Crystal & Symmetry & Functional & Incompressibility [GPa] \\
\hline
Nd4Y2CoS5 & P-3m1 & ML-r2SCAN meta-GGA & 82 \\